Estimates from a network trained on simulations for real and hypothetical materials (not calculations)

Q: What does ML-r²SCAN give for W3Co3Ti10Sc3N23 (No. 1)?
A: The 400–700 nm absorption cross section per volume of a sphere in water in the small-particle limit is 9.0 μm²/μm³.

Task: estimate the ML-r2SCAN+rVV10 result for W2TeSi3 (Pm).
Answer: r.m.s. Fermi speed 3.7 ×10⁵ m/s

Task: estimate the ML-r2SCAN+rVV10 and r2SCAN result for Ce2CaRb2Se6 (No. 12).
Answer: polaron binding energy for holes 77 meV

Q: What does ML-r2SCAN+rVV10 with HSE06 band edges give for InP (110) [F-43m]/HfGeTe4 (010) [Cmc21]?
A: The CBO (film − the substrate) is 0.1 eV.

Task: estimate the ML-r2SCAN+U shifted to the HSE06 gap result for VMn2CsF8 (No. 2).
Answer: direct absorption edge (α = 1 μm⁻¹) 3.2 eV

Task: estimate the ML-r²SCAN result for GaNi7Sr2 (No. 115).
Answer: theoretical density 6.9 g/cm^3

Task: estimate the ML-r2SCAN+rVV10 and r2SCAN result for PbBi2O5 (Pnma).
Answer: hole-polaron mass m_pol 4 m_0

Task: estimate the ML-r²SCAN result for Re3Ge7 (No. 63).
Answer: product of resistivity and electron mean free path along the most favourable axis 38 ×10⁻¹⁶ Ω m²

Task: estimate the ML-r²SCAN result for YLiSiSe4 (No. 4).
Answer: lattice vibrational free energy at 1000 K -393 meV/atom

Q: What does ML-r²SCAN give for ordered SrGa1.5In0.5Al2 (No. 164)?
A: The CIELAB lightness L* is 82.

Task: estimate the ML-r²SCAN result for Sr2PoAsN (No. 11).
Answer: average phonon wavenumber 176 1/cm

Task: estimate the ML-r2SCAN shifted to the HSE06 gap result for Pd3BiSr2NO12 (No. 2).
Answer: birefringence at 589 nm 0.3

Task: estimate the ML-r2SCAN+SOC result for CrTa2HfRb2I13 (No. 9).
Answer: Eg (r2SCAN+SOC) 0.6 eV

Task: estimate the ML-r²SCAN result for Ag2Cr3Ti4Si3O24 (P1).
Answer: cell volume per atom 13 Å³/atom

Task: estimate the ML-r²SCAN result for Lu9Sc8Sn3B5 (P4/mmm).
Answer: ε2^inter(5 eV) 7.5

Q: What does ML-r²SCAN give for Ga2UMg2La2O11 (No. 57) (at 300 K)?
A: The heat-capacity-weighted relative anharmonic linewidth (% of phonon frequency) is 2.6.